HfO<sub>2</sub>–ZrO<sub>2</sub>–Y<sub>2</sub>O<sub>3</sub> glass (60.1 mol% HfO<sub>2</sub>, 30.6 mol% ZrO<sub>2</sub>, 9.3 mol% Y<sub>2</sub>O<sub>3</sub>) by ML-r2SCAN (remark: a learned potential made the glass) -> low-frequency dielectric constant 20.7
orthorhombic Sr<sub>4</sub>Ga<sub>2</sub>NiP<sub>5</sub> in Amm2, No. 38 by ML-r2SCAN -> plasma energy ħω_p 1.49 eV
monoclinic RuAsSe in C2/m, No. 12, (20-1) face, from the bulk band edges by ML-HSE06 -> ionisation energy 5.34 eV
orthorhombic Pd<sub>3</sub>Pb<sub>2</sub>As in Cmc2<sub>1</sub>, No. 36 by ML-r2SCAN -> K<sub>0</sub> 96 GPa